ML-r²SCAN gives Sc6SiBi2 (P-62m) a binding energy per atom relative to free atoms (SOC included) of 4.23 eV/atom.

ML-r2SCAN+rVV10 predicts that AuCd3Se4 (#139) has a binding energy per atom relative to free atoms (SOC included) of 2.72 eV/atom.

ML-r²SCAN gives Ge16Pd3Rh4Au9 (#225) a binding energy per atom relative to free atoms (SOC included) of 4.02 eV/atom.

ML-r²SCAN gives MnPdIr6 (#123) a binding energy per atom relative to free atoms (SOC included) of 5.78 eV/atom.

ML-r²SCAN predicts that TiGaSb (#43) has a binding energy per atom relative to free atoms (SOC included) of 3.71 eV/atom.

ML-r²SCAN gives SrRh2Si3 (#12) a binding energy per atom relative to free atoms (SOC included) of 5.07 eV/atom.

ML-r²SCAN predicts that Zr2MnIr (#63) has a binding energy per atom relative to free atoms (SOC included) of 5.76 eV/atom.

ML-r²SCAN predicts that K7Y21Te3Se (#147) has a binding energy per atom relative to free atoms (SOC included) of 3.51 eV/atom.

ML-r2SCAN+rVV10 predicts that EuZnCrS4 (#40) has a binding energy per atom relative to free atoms (SOC included) of 4.19 eV/atom.

ML-r²SCAN predicts that YPdTaAu (#47) has a binding energy per atom relative to free atoms (SOC included) of 5.31 eV/atom.

ML-r²SCAN predicts that BaZn2Au3 (#63) has a binding energy per atom relative to free atoms (SOC included) of 3.16 eV/atom.

ML-r²SCAN predicts that U4VSi8Pt2W6 (#139) has a binding energy per atom relative to free atoms (SOC included) of 6.13 eV/atom.